Output of a DFT surrogate for known or invented materials (not simulated directly)

Q: What does ML-r2SCAN give for Sr$_6$ScIn$_4$N$_9$ (space group P1, no. 1) (remark: without LO-TO splitting)?
A: The highest zone-center phonon is 636 cm⁻¹.

Task: estimate the ML-r2SCAN result for IrBiAs (space group P21/c) (remark: without LO-TO splitting).
Answer: highest zone-center phonon 261 cm⁻¹

Q: What does ML-r2SCAN give for SmAuO$_3$ (space group Pbcm, no. 57) (remark: without LO-TO splitting)?
A: The highest zone-center phonon is 681 cm⁻¹.

Q: What does ML-r²SCAN+U give for MnGeO$_4$ (space group C2, no. 5) (remark: without LO-TO splitting)?
A: The highest zone-center phonon is 798 cm⁻¹.

Q: What does ML-r2SCAN give for BiO(IO$_3$) (bismuthyl iodate) (space group Pca2$_1$, no. 29) (remark: without LO-TO splitting)?
A: The highest zone-center phonon is 772 cm⁻¹.

Task: estimate the ML-r²SCAN+rVV10 result for CsAgCl$_2$ (space group P4/nmm, no. 129) (remark: without LO-TO splitting).
Answer: highest zone-center phonon 226 cm⁻¹

Task: estimate the ML-r²SCAN+U result for Ba$_2$Ga$_4$CuPtO$_{10}$ (space group Cmmm, no. 65) (remark: without LO-TO splitting).
Answer: highest zone-center phonon 801 cm⁻¹

Q: What does ML-r2SCAN give for Cu$_3$Ta$_6$WO$_{19}$ (space group P6$_3$/m, no. 176) (remark: without LO-TO splitting)?
A: The highest zone-center phonon is 921 cm⁻¹.

Q: What does ML-r2SCAN give for Sn$_3$CeO$_8$ (space group P$\bar{1}$, no. 2) (remark: without LO-TO splitting)?
A: The highest zone-center phonon is 714 cm⁻¹.

Q: What does ML-r2SCAN give for Ca$_2$SbAlO$_6$ (space group P2$_1$/c, no. 14) (remark: without LO-TO splitting)?
A: The highest zone-center phonon is 785 cm⁻¹.

Q: What does ML-HSE06 give for LaLu3Ga4N8 (space group P21/c) (remark: without LO-TO splitting)?
A: The highest zone-center phonon is 758 cm⁻¹.

Task: estimate the ML-r2SCAN result for Ra$_6$GeO$_8$ (space group Fm$\bar{3}$m, no. 225) (remark: without LO-TO splitting).
Answer: highest zone-center phonon 505 cm⁻¹

Q: What does ML-r2SCAN give for SrMgSi (space group Pnma, no. 62) (remark: without LO-TO splitting)?
A: The highest zone-center phonon is 286 cm⁻¹.

Q: What does ML-r²SCAN+rVV10 give for Hf$_4$Th$_6$I$_5$N$_{15}$ (space group P4/mbm, no. 127) (remark: without LO-TO splitting)?
A: The highest zone-center phonon is 1037 cm⁻¹.

Task: estimate the ML-r²SCAN+rVV10 result for NaB(SH)$_4$ (space group P2$_1$/c, no. 14) (remark: without LO-TO splitting).
Answer: highest zone-center phonon 2682 cm⁻¹

Q: What does ML-r2SCAN give for Mg2SnO4 (space group Imma) (remark: without LO-TO splitting)?
A: The highest zone-center phonon is 669 cm⁻¹.

Q: What does ML-r2SCAN give for KCaPO$_4$ (space group P31c, no. 159) (remark: without LO-TO splitting)?
A: The highest zone-center phonon is 1116 cm⁻¹.

Q: What does ML-r2SCAN give for Ca3V4O13 (space group C2/c) (remark: without LO-TO splitting)?
A: The highest zone-center phonon is 979 cm⁻¹.

Q: What does ML-HSE06 give for Gd3CuO6 (space group P-1) (remark: without LO-TO splitting)?
A: The highest zone-center phonon is 648 cm⁻¹.

Task: estimate the ML-r²SCAN+rVV10 result for InP$_2$S$_6$ (space group R3, no. 146) (remark: without LO-TO splitting).
Answer: highest zone-center phonon 560 cm⁻¹

Task: estimate the ML-r2SCAN result for Al$_2$Sn$_3$As$_6$Ir$_6$Au (space group I4/mmm, no. 139) (remark: without LO-TO splitting).
Answer: highest zone-center phonon 333 cm⁻¹

Q: What does ML-r²SCAN+U give for Cs$_2$HfCoNiO$_6$ (space group P6$_3$/mmc, no. 194) (remark: without LO-TO splitting)?
A: The highest zone-center phonon is 708 cm⁻¹.

Task: estimate the ML-r²SCANh result for BeAl2GeAs4 (space group I-42m) (remark: without LO-TO splitting).
Answer: highest zone-center phonon 493 cm⁻¹

Q: What does ML-r²SCANh give for MgCdP$_2$O$_7$ (space group Cc, no. 9) (remark: without LO-TO splitting)?
A: The highest zone-center phonon is 1200 cm⁻¹.